Approximate values: calculated results with some random noise added.

The value we adopt for the approximate r2SCAN highest saddle-point energy for solute jumps of the Nb–vacancy pair moving on the Hf sublattice in polar orthorhombic hafnium dioxide (3- charge state) (remark: The r2SCAN search in the smaller supercell gave a path whose top lies 0.3 eV above this path's highest saddle in that same cell) is 2.74 eV.
We consider the vanadium–vacancy pair moving on the Pt sublattice in fcc platinum (remark: In r2SCAN the guest polarises the host, so that the supercell has 14 Bohr magnetons at the lowest form, and 4 at the saddle), for which the approximate r2SCAN highest saddle-point energy for solute jumps is 1.59 eV.
Approximate r2SCAN highest saddle-point energy for solute jumps for the N–vacancy pair moving on the O sublattice in bixbyite yttrium(III) oxide (1- charge state) (remark: At the highest saddle the closed shell isn't the lowest electronic state): 2.50 eV.
In the approximate r2SCAN description of the Cr–vacancy pair moving on the Rh sublattice in fcc metallic rhodium, the highest saddle-point energy for solute jumps is about 0.88 eV.
As for Al migration by the vacancy mechanism in Ti (P63/mmc, hcp, on Ti's site, paired with a vacancy of Ti), the highest saddle-point energy for solute jumps with approximate r2SCAN comes out at about 0.58 eV.
For the Ni–vacancy pair moving on the Pt sublattice in fcc platinum, the highest saddle-point energy for solute jumps expected from approximate r2SCAN is about 0.86 eV.
With approximate r2SCAN, the highest saddle-point energy for solute jumps for the Co–vacancy pair moving on the Ir sublattice in fcc iridium is about 0.9 eV.
Approximate r2SCAN highest saddle-point energy for solute jumps for the Au–vacancy pair moving on the Cu sublattice in fcc copper: about 1.3 eV.
